Machine-learning estimates, not calculations

* hexagonal Ti(0001)/trigonal Pr2O2S(0001) stack: ML-estimated r²SCAN+rVV10 (remark: this method failed a lab check: work of separation) work of separation 2.15 J m-2
* Pnma Ca3SiO(100) on P-43m Cu3NbS4(110): ML-estimated r²SCAN+rVV10 work of separation 1.45 J m-2